crystal	space group	method	ΔH_f [eV atom⁻¹]
La₂ScNiIr₂Ge₃	Amm2	ML-r²SCAN	-0.84
Nb₃Pt₇Mg₂	Immm	ML-PBEsol	-0.71